# A fitted model's guesses for possibly hypothetical materials

## monoclinic Au1 In1 Mn1 Si3 Ti16 in #5
ML-r2SCAN results
volume-normalized absorption cross section of a small nanosphere in water (700–1350 nm): 4.33 μm²/μm³

## rhombohedral Ga6 La2 Ni1 Rh1 in #166
ML-r2SCAN results
volume-normalized absorption cross section of a small nanosphere in water (700–1350 nm): 4.32 μm²/μm³